Machine-learning estimates for materials that may not exist (not simulated directly):

Q: What does ML-r²SCAN give for Y2Zr2O5S2 (space group I4/mmm, tetragonal)?
A: The m_h* is 0.83 m_0.

Task: estimate the ML-r²SCAN result for a (01-11) slab of Sc2V2In2BMoAs (space group P3, trigonal).
Answer: electron work function 3.90 eV

Task: estimate the ML-r2SCAN+rVV10 with HSE06 band edges result for P63mc AlN (0001)B with a Pm-3m Pd3Sn (111) overlayer, lattice match 4 (remark: this method failed a lab check).
Answer: Schottky barrier Φ_n 3.35 eV

Q: What does ML-r2SCAN+U give for Cr5GaCuNiSe11 (space group Pnnm, orthorhombic) (remark: without LO-TO splitting)?
A: The highest optical phonon frequency at Γ is 298 cm⁻¹.

Q: What does ML-r²SCAN give for a (310) slab of AcBO3 (space group Cmcm, orthorhombic)?
A: The E_surf is 0.74 J/m^2.

Q: What does ML-r²SCAN give for Zr3Ga9Te6S7 (space group Immm)?
A: The bulk modulus B_0 is 25.6 GPa.

Task: estimate the ML-r2SCAN+rVV10 with HSE06 band edges result for Ir (001) deposited on Sn-terminated SrSnO3 (010).
Answer: Schottky barrier Φ_n 1.37 eV

Q: What does ML-r²SCAN give for a dilute Cr impurity in Rh?
A: The solution energy referenced to the solute's elemental chemical potential is -0.57 eV.